Predictions of a model fitted to DFT for real and hypothetical materials (not first-principles results)

| Compound | Space group | Method | m_h [m0] |
|---|---|---|---|
| Zn8B12O25 | Cm | ML-DFT (r2SCAN) | 5.2 |